Task: estimate the ML model of a dielectric-dependent hybrid + SOC result for Ca0.5Pb0.5ZrO3/Ba0.5Sr0.5Zr0.75Hf0.25O3 on BiIn0.75Lu0.25O3(001) (remark: this method failed a lab check).
Answer: ΔEv (Ca₀.₅Pb₀.₅ZrO₃ relative to Ba₀.₅Sr₀.₅Zr₀.₇₅Hf₀.₂₅O₃) 1.38 eV

Task: estimate the ML-DFT-r2SCAN result for Ag₄Mo₃SeO₁₄ (space group P1).
Answer: modulus of rigidity (G) 18.8 GPa

Task: estimate the ML-r²SCAN on a learned potential's paths result for iridium diffusing interstitially in Mg₂Ir₅GeB₂ (space group P4/mbm) (path: the easiest).
Answer: barrier height for migration 0.42 eV

Task: estimate the ML-DFT-r2SCAN result for La₂Pt₄AgGa₃ intermetallic (space group P4̄m2).
Answer: formation enthalpy -0.93 eV per atom

Task: estimate the ML-DFT-r2SCAN result for the ScIr₂/CdTe (001) interface.
Answer: interface energy 0.54 J m-2

Q: What does ML-DFT-PBEsol give for the (010) surface plane of LaPd₄Ru intermetallic (space group Cmmm)?
A: The vacuum work function is 3.26 eV.

Task: estimate the ML-DFT-r2SCAN result for nickel beryllium oxide (Ni₂BeO₃) (space group Imm2).
Answer: average electron effective mass 1.50 m_e

Task: estimate the ML-DFT-HSE06 result for strontium zirconium nickel oxide (Sr₉ZrNi₄O₁₈) (space group I222).
Answer: estimated Eg 1.36 eV

Q: What does ML-DFT-r2SCAN give for a-Fe–Zr–Hf–P (65 at.% Fe, 13 at.% Zr, 9 at.% Hf and 13 at.% P) (remark: a learned potential made the glass; the modulus is about 15% above a fully relaxed glass's)?
A: The tensile modulus is 130 GPa.

Task: estimate the ML-DFT-PBEsol result for CoNiSi2 (space group Pmn21).
Answer: K0 198 GPa

Q: What does ML-DFT-r2SCAN give for a-Y-Si-O-N (cation ratio Y:Si = 52:48, N/(N+O) = 0.27) (remark: a learned potential made the glass)?
A: The form. energy is -2.85 eV per atom.

Q: What does ML-r²SCAN+rVV10 with HSE06 band edges give for Fm-3m MgS(100) on P4/nmm NdOCl(001) (remark: 4f levels left out)?
A: The ΔEv (MgS relative to NdOCl) is 2.05 eV.

Task: estimate the ML-HSE06 + SOC result for the Si₁₋ₓGeₓ (x = 0.875)/AlP₁₋ₓSbₓ (x = 0.375) interface on Si₀.₅Ge₀.₅(001) (remark: this method failed a lab check).
Answer: ΔEv (Si₀.₁₂₅Ge₀.₈₇₅ relative to AlP₀.₆₂₅Sb₀.₃₇₅) 0.58 eV

Q: What does ML-DFT-r2SCAN give for MnRh4Zn3 (space group Pmmm)?
A: The plasma energy ħω_p is 4.36 eV.

Task: estimate the ML-DFT-r2SCAN result for Pd7Sn (space group Fm-3m).
Answer: K0 176 GPa

Task: estimate the ML-r²SCAN with HSE06's shift result for a-Ge–Te–Se (7 at.% Ge, 82 at.% Te and 11 at.% Se) (remark: a learned potential made the glass; this method failed a lab check).
Answer: estimated Tauc gap 0.57 eV

Task: estimate the ML-r²SCAN+rVV10 with HSE06 band edges result for ZnSnAs₂ (110) (I4̄2d) covered by Al (100) (Fm3̄m) (remark: this method failed a lab check).
Answer: electron barrier height 0.08 eV

Q: What does ML-PBEsol + SOC give for La₃Sc₄In₁₁Pt₄Au₉ (space group Aea2)?
A: The electrical resistivity at 300 K is 55 μΩ cm.

Q: What does ML-DFT-HSE06 give for a-Ge–As–Se–S (9 at.% Ge, 30 at.% As, 53 at.% Se and 8 at.% S) (remark: a learned potential made the glass)?
A: The estimated Eg (without band tails) is 2.33 eV.

Q: What does ML-DFT-r2SCAN give for BaPdAuSn (space group F-43m)?
A: The plasma energy ħω_p is 5.06 eV.

Task: estimate the ML-r²SCAN+U result for Cr17Ge6S24O8 (space group P21).
Answer: estimated Eg 0.39 eV

Q: What does ML-r²SCAN+rVV10 with HSE06 band edges give for an oxygen substitutional on tellurium in aluminum telluride (Al₂Te₅) (space group C2/m) (in the growth limit that most favours this defect) (remark: further charges may be stable)?
A: The formation energy with the Fermi level at midgap is 1.74 eV.

Task: estimate the ML-r²SCAN with hybrid band edges result for the SiₓZr₁₋ₓS₂ (x = 0.8)/GaN insulator-semiconductor interface (remark: a learned potential made the glass; this method failed a lab check).
Answer: conduction band offset (barrier for electrons) 1.81 eV

Q: What does ML-r²SCAN+U give for the (Ca_Fe + Fe_Ca) defect complex in CaFe₃O(PO₄)₃ (space group P2₁/m) (charge: 0)?
A: The formation energy of a pair of neighbouring anti-site defects is 2.29 eV.